Predictions of a model fitted to DFT for real and hypothetical materials

| formula | symmetry | system | theory | remark | result |
|---|---|---|---|---|---|
| AgTaO3/LaGa0.5Sc0.5O3 on KNbO3(001) | - | - | an ML model of a dielectric-dependent hybrid + SOC | this method failed a lab check | VBO (AgTaO₃ relative to LaGa₀.₅Sc₀.₅O₃) 0.6 eV |
| CsK2Pa9N12O6 | R-3 | - | ML-r²SCAN+U | - | E_f -2.4 eV per atom |
| interface of SiGe (3.125% Ge) with GaPSb (68.75% Sb) grown on GaP(001) | - | - | ML-HSE06 + SOC | this method failed a lab check | VBO (Si₀.₉₆₈₇₅Ge₀.₀₃₁₂₅ relative to GaP₀.₃₁₂₅Sb₀.₆₈₇₅) -1.2 eV |
| LaNiZnAs2 | Pbam | - | ML-hybrid DFT (HSE06) | - | estimated E_g 0.0 eV |
| Ca₂Y₂Ag₂Te₃Se₃(2-1-13) surface | R3, no. 146 | from the bulk band edges | ML-hybrid DFT (HSE06) | - | valence band maximum below the vacuum level 5.2 eV |
| NiAl(110)/VN(001) interface | - | - | ML-r²SCAN+rVV10 | this method failed a lab check | separation work 1.7 J m⁻² |
| CuGaGeP₃ | P1, no. 1 | - | ML-r²SCAN+rVV10 | - | E_f -0.2 eV per atom |
| Ge₇Sn channel with an amorphous Hf₀.₉Lu₀.₁O₁.₉₅ dielectric | - | - | ML-r²SCAN with hybrid band edges | a learned potential made the glass; this method failed a lab check | conduction band offset (CBO, Hf₀.₉Lu₀.₁O₁.₉₅ relative to Ge₇Sn) 3.1 eV |
| beryllium iodide(0001) surface | R3, no. 146 | - | ML-r²SCAN+rVV10 | - | surface formation energy 0.1 J m⁻² |
| KYSnSe₃ | P2₁/m, no. 11 | - | ML-hybrid DFT (HSE06) | - | estimated E_g 1.7 eV |
| iridium | Fm-3m, no. 225 | aluminum dissolved at low concentration | ML-DFT (r2SCAN) | - | solution energy relative to the elemental solute -1.7 eV |
| Cu₂ZnSiTeSe₃ | Cm, no. 8 | Cu vacancy diffusion, ion charge: 1, path: the easiest | ML-HSE06 on a learned potential's paths | - | activation barrier for hopping 0.7 eV |
| W3P2Te2 | R3m | - | ML-r²SCAN+D4 | - | shear modulus G 47 GPa |
| PrHg₄ | Cmcm, no. 63 | - | ML-DFT (r2SCAN) | - | shear modulus G 14 GPa |
| F-43m BeS(110) on P63mc GaN(10-10) | - | - | ML-r²SCAN+rVV10 with HSE06 band edges | - | VBO (BeS relative to GaN) 0.0 eV |
| Mo3V2B6 | Cmmm | - | ML-DFT (r2SCAN) | - | bulk modulus 311 GPa |
| cubic La₂Hf₂O₇(110)/tetragonal PdS(001) heterojunction | - | - | ML-r²SCAN+rVV10 with HSE06 band edges | - | VBO (La₂Hf₂O₇ relative to PdS) -1.7 eV |
| glassy indium-sulfur (14 at.% In and 86 at.% S) | - | - | ML-DFT (r2SCAN) | a learned potential made the glass | DC dielectric constant 8 |
| Cmcm YSi(010) on Fm-3m LiBr(100) | - | - | ML-r²SCAN+rVV10 | this method failed a lab check | ideal work of separation (W_sep) 0.5 J m⁻² |
| monolayer h-BN in contact with In(101) | - | - | ML-r²SCAN+rVV10 | - | unrelaxed work of adhesion 0.3 J m⁻² |
| Fr₃Hf₃MgCu₃HgSe₁₁ | P2₁/c, no. 14 | - | ML-DFT (r2SCAN) | - | bulk modulus 29 GPa |
| ruthenium monoboride | P2₁3, no. 198 | - | ML-DFT (r2SCAN) | - | orientation-averaged linear expansion coefficient α(300 K) 5 ppm/K |
| interface between HfW₂ and diamond(111) | - | - | ML-r²SCAN with HSE06 band edges | this method failed a lab check | n-type Schottky barrier 4.2 eV |
| InGeSiAs | Cc, no. 9 | - | ML-DFT (r2SCAN) | - | shear modulus G 42 GPa |
| monolayer PtTe2 on In(101) | - | - | ML-r²SCAN+rVV10 | - | unrelaxed work of adhesion 0.6 J m⁻² |
| amorphous SiO₂/HfO₂ gate stack with 75% B–25% Nb oxide dipole layer | - | - | ML-DFT (r2SCAN) | a learned potential made the glass; this method failed a lab check; the HfO2 is largely crystalline | threshold voltage shift ΔV_th -0.14 V |
| Gd2TaVC4 | Fmm2 | - | ML-DFT (r2SCAN) | without LO-TO splitting | highest phonon wavenumber at q = 0 (without LO–TO splitting) 842 cm^-1 |
| NaRa₄B₃N₆ | Im-3m, no. 229 | - | ML-DFT (r2SCAN) | - | E_f -1.0 eV per atom |
| AgNbO3/PbSnO3 on NaNbO3(001) | - | - | an ML model of a dielectric-dependent hybrid + SOC | this method failed a lab check | VBO (AgNbO₃ relative to PbSnO₃) 0.4 eV |
| lead diselenide(0001) surface | P-3m1, no. 164 | - | ML-vdW-DF-cx | - | work function Φ 5.9 eV |
| Ag₄B₉Se₉(100) surface | P-1, no. 2 | from the bulk band edges | ML-r²SCAN+rVV10 | - | valence band maximum below the vacuum level 5.4 eV |
| interface between YIn and AlP(001) | - | - | ML-DFT (r2SCAN) | - | interface energy E_int -0.4 J m⁻² |